Surrogate-model predictions for known or invented materials

When orthorhombic Cs2Na4BiSb (cesium sodium bismuth antimonide) in Pmm2 is calculated with ML-hybrid DFT (HSE06), the predicted band gap is 0.67 eV. We ran ML-hybrid DFT (HSE06) on monoclinic Rb5SiP3 in Cc and found that its predicted band gap is 1.47 eV. We ran ML-hybrid DFT (HSE06) on monoclinic CsK5F6 (cesium potassium fluoride) in C2/m and found that its predicted band gap is 7.99 eV. We ran ML-hybrid DFT (HSE06) on triclinic Ni2Fe2O5 (nickel iron oxide) in P-1 and found that its predicted band gap is 2.99 eV. We ran ML-hybrid DFT (HSE06) on triclinic (C4H4N2)(C2Br2) in P-1 and found that its predicted band gap is 3.84 eV. We ran ML-hybrid DFT (HSE06) on triclinic C15H14O2 in P-1 and found that its predicted band gap is 3.64 eV. We ran ML-hybrid DFT (HSE06) on monoclinic ordered PdSe0.5S1.5 in C2/m and found that its predicted band gap is 0.56 eV. We ran ML-hybrid DFT (HSE06) on trigonal TaV3O6 (tantalum vanadium oxide) in P3_121 and found that its predicted band gap is 1.35 eV. We ran ML-hybrid DFT (HSE06) on orthorhombic Sr9Sn2Te6 (strontium tin telluride) in Cmc2_1 and found that its predicted band gap is 0.75 eV. We ran ML-hybrid DFT (HSE06) on Fe2Co4SiAs in P4/mmm and found that its predicted band gap is 0.00 eV. We ran ML-hybrid DFT (HSE06) on trigonal Cr2Mo4O9 (chromium molybdenum oxide) in P-3 and found that its predicted band gap is 2.21 eV. We ran ML-hybrid DFT (HSE06) on triclinic VIn3Al8As12 (vanadium indium aluminum arsenide) in P1 and found that its predicted band gap is 1.53 eV. When cubic MgSnF6 (magnesium tin fluoride) in Fm-3m is calculated with an ML model of an optimally tuned hybrid with spin-orbit coupling, the predicted band gap is 11.02 eV. We ran ML-hybrid DFT (HSE06) on orthorhombic Ba6Sb2As4Rh3 in F222 and found that its predicted band gap is 0.00 eV. When InSbO3 in P21 is calculated with ML-GW (G0W0 from r2SCAN), the predicted band gap is 4.08 eV. When hexagonal Nb2NSe2 in P6_3mc is calculated with ML-hybrid DFT (HSE06), the predicted band gap is 0.00 eV.